# Properties predicted by machine learning for real and hypothetical materials

compound, method, remark, E [GPa]
non-crystalline (ZnO)₀.₄₇₉(HfO₂)₀.₂₈₇(ZrO₂)₀.₁₇(Sc₂O₃)₀.₀₆₄, ML-r2SCAN+rVV10, a learned potential made the glass, 119
non-crystalline Ni₇₈B₈P₉S₅, ML-r2SCAN, a learned potential made the glass; the modulus is about 15% above a fully relaxed glass's, 117
amorphous Ge37P5Se53S5, ML-r2SCAN+rVV10, a learned potential made the glass, 21.9
non-crystalline Al₀.₅₇Si₀.₄₃O₀.₁₁₈N₁.₀₆₄, ML-r2SCAN+rVV10, a learned potential made the glass, 239
amorphous Te88W12 oxide, ML-r2SCAN+rVV10, a learned potential made the glass, 47.1
amorphous Ti84Ba16 oxide, ML-r2SCAN+rVV10, a learned potential made the glass, 99
non-crystalline Mg₁₆S₈₄, ML-r2SCAN+rVV10, a learned potential made the glass, 16.9
non-crystalline (HfO₂)₀.₆₃(MgO)₀.₃₇, ML-r2SCAN+rVV10, a learned potential made the glass, 144
amorphous Zn60Si21Ga19 oxide, ML-r2SCAN+rVV10, a learned potential made the glass, 87
non-crystalline Y₀.₈₆B₀.₁₄O₁.₃₉N₀.₀₇₃, ML-r2SCAN+rVV10, a learned potential made the glass, 106
non-crystalline (SiO₂)₀.₇₇₁(P₂O₅)₀.₁₁₇(TiO₂)₀.₁₁₂, ML-r2SCAN+rVV10, a learned potential made the glass, 61
amorphous Mo62Cu20Zr18, ML-r2SCAN, a learned potential made the glass; the modulus is about 15% above a fully relaxed glass's, 124
non-crystalline (Ga₂O₃)₀.₄₃₉(MgO)₀.₅₆₁, ML-r2SCAN+rVV10, a learned potential made the glass, 116
non-crystalline Ge₁₆Sb₁₆Se₆₈, ML-r2SCAN+rVV10, a learned potential made the glass, 15.9
amorphous Sb36In14Te37Se13, ML-r2SCAN+rVV10, a learned potential made the glass, 24.5
non-crystalline (Ta₂O₅)₀.₄₁₈(HfO₂)₀.₄₆₈(ZrO₂)₀.₁₁₃, ML-r2SCAN+rVV10, a learned potential made the glass, 110
non-crystalline (Al₂O₃)₀.₃₁₈(Y₂O₃)₀.₂₃₃(HfO₂)₀.₄₅, ML-r2SCAN+rVV10, a learned potential made the glass, 135
non-crystalline (SnO₂)₀.₆₉₆(Al₂O₃)₀.₂₆₆(ZnO)₀.₀₃₈, ML-r2SCAN+rVV10, a learned potential made the glass, 146
non-crystalline Hf₂₂Sn₁₁Se₆₇, ML-r2SCAN+rVV10, a learned potential made the glass, 34.6
amorphous Si19Al14Te67, ML-r2SCAN+rVV10, a learned potential made the glass, 19.6
amorphous C67P33 oxynitride with 42% N, ML-r2SCAN+rVV10, a learned potential made the glass, 77
non-crystalline Ga₃₂Se₆₈, ML-r2SCAN+rVV10, a learned potential made the glass, 26.9
a-Ni₇₇Hf₂₃ (ρ = 2.564 g/cm³), ML-r2SCAN+rVV10, a learned potential made the glass, 157
non-crystalline (SiO₂)₀.₈₀₄(B₂O₃)₀.₀₈₇(ZrO₂)₀.₁₀₉, ML-r2SCAN+rVV10, a learned potential made the glass, 57